Predictions of a model fitted to DFT for known or invented materials (not calculations):

Compound  Space group  Case  Method  Remark  Result
Nb-Mg-O glass (cation ratio Nb:Mg = 73:27)  -  -  ML-r2SCAN  a learned potential made the glass  static dielectric constant ε<sub>0</sub> 20.1
Er<sub>5</sub>Ga<sub>3</sub> in contact with GaN (10-10)  -  -  ML-r2SCAN with HSE06 band edges  this method failed a lab check; 4f levels left out  n-type barrier height 0.78 eV
crystalline Ti3ZrN4 on amorphous SiO2  -  -  ML-r2SCAN  a learned potential made the glass  unrelaxed work of adhesion 0.94 J/m^2
GaAs  F-43m  carbon replacing arsenic  ML-r2SCAN with HSE06 band edges  further charges may be stable  E(0/−1) - E<sub>VBM</sub> 0.02 eV